Estimates from a network trained on simulations for possibly hypothetical materials (not calculations):

Formula & Space group & Case & Theory & Remark & Result \\
\hline
triclinic LiTlMo$_{2}$O$_{8}$ & P-1 & - & ML-HSE06 & without LO-TO splitting & top optical phonon 961 cm-1 \\
orthorhombic Mg$_{5}$In$_{4}$Sb$_{4}$Te$_{5}$ & Cmc2$_{1}$ & - & ML-r²SCAN+rVV10 & - & energy of formation -0.59 eV/atom \\
tetragonal Ru$_{5}$Ge$_{2}$B & I4/mcm & (110) surface & ML-r2SCAN & - & work function 4.74 eV \\
Ca3Bi2Te2Se4 & R-3m & - & ML-r²SCAN+rVV10 & without LO-TO splitting & top optical phonon 240 cm-1 \\
BaIn6Ge2 & Cm & - & ML-r2SCAN & - & predicted band gap 0.00 eV \\
InGa2AlO6 & Pna21 & (210) surface & ML-r2SCAN & - & ionization energy 6.86 eV \\
YGa2 on InGaP2(110) & - & - & ML-r²SCAN with HSE06 band edges & this method failed a lab check & electron barrier 0.71 eV \\
hexagonal C & P6$_{3}$/mmc & Cr as a dilute alloying solute & ML-r²SCAN+rVV10 & - & heat of solution from its element 5.00 eV \\